Estimates for ideal, clean interfaces

| compound | functional | remark | work of separation [J/m²] |
|---|---|---|---|
| Ca(111) on VC(001) (rock salt structure) | ML-estimated r2SCAN+rVV10 | this method has passed no lab check, and failed one on pairs that react | 1.95 |
| Fm-3m Cu(110) on Fm-3m Rh(111) | ML-estimated r2SCAN+rVV10 | - | 3.76 |
| I4/mmm In(001) on P6/mmm ZrB2(0001) | ML-estimated r2SCAN+rVV10 | - | 2.89 |
| Im-3m Mo(100) on P63/mmc Mg(0001) | ML-estimated r2SCAN+rVV10 | - | 2.67 |
| A15 Nb3Au(100) with a D03 LaMg3(110) overlayer | ML-estimated r2SCAN+rVV10 | - | 2.69 |
| P6/mmm BaAg5(10-10) on Pnma ScAlO3(100) | ML-estimated r2SCAN+rVV10 | this method failed a lab check: work of separation | 1.06 |
| antifluorite Na2Te(110) with a MAX-phase Ti2AlN(0001) overlayer | ML-estimated r2SCAN+rVV10 | this method failed a lab check: work of separation | 1.38 |
| I4/mcm Ta2Si(101) on Fm-3m NaBr(100) | ML-estimated r2SCAN+rVV10 | this method failed a lab check: work of separation | 0.65 |
| rhombohedral Bi(01-12) with a tetragonal HfH2(112) overlayer | ML-estimated r2SCAN+rVV10 | - | 1.62 |
| cubic CuI(110) with a rhombohedral Sr2NBr(10-14) overlayer | ML-estimated r2SCAN+rVV10 | - | 0.8 |
| fcc Au(100) with a body-centered tetragonal In(110) overlayer | ML-estimated r2SCAN+rVV10 | - | 2.04 |
| hexagonal Ti(10-11) with a hexagonal LaCu2(0001) overlayer | ML-estimated r2SCAN+rVV10 | - | 3.63 |
| tetragonal HgCdTe2(001) [zincblende (100)] with a tetragonal Ba3In2O6(001) overlayer | ML-estimated r2SCAN+rVV10 | - | 0.34 |
| orthorhombic SiSe2(010) with a cubic FeNi3(111) overlayer | ML-estimated r2SCAN+rVV10 | this method failed a lab check: work of separation | 1.85 |
| cubic ZrRu(100) with an orthorhombic FeAl6(111) overlayer | ML-estimated r2SCAN+rVV10 | - | 4.88 |
| cubic Ar(111) with a cubic Si(111) overlayer | ML-estimated r2SCAN+rVV10 | - | 0.18 |
| orthorhombic Ag3Sn(100) with a TiSi2(010) (Cmcm) overlayer | ML-estimated r2SCAN+rVV10 | - | 2.06 |
| trigonal Sc2C(01-11) with a bcc Na(110) overlayer | ML-estimated r2SCAN+rVV10 | - | 0.86 |
| tetragonal Zr3Te(110) with a cubic ScPt3(100) overlayer | ML-estimated r2SCAN+rVV10 | - | 5.31 |
| hexagonal K3Sb(10-10) with a hexagonal Sm(0001) overlayer | ML-estimated r2SCAN+rVV10 | this method failed a lab check: work of separation | 0.49 |
| tetragonal Pd4S(100) with a tetragonal Ti3Ge(101) overlayer | ML-estimated r2SCAN+rVV10 | - | 4.54 |
| Pm-3m NiAl(111) on F-43m AlAs(111)A | ML-estimated r2SCAN+rVV10 | this method failed a lab check: work of separation | 2.56 |
| tetragonal AgLaOS(102) with a cubic LaRh2(100) overlayer | ML-estimated r2SCAN+rVV10 | this method failed a lab check: work of separation | 1.67 |
| P63/mmc Re(0001) on Pnnm FeAs2(010) | ML-estimated r2SCAN+rVV10 | this method failed a lab check: work of separation | 2.63 |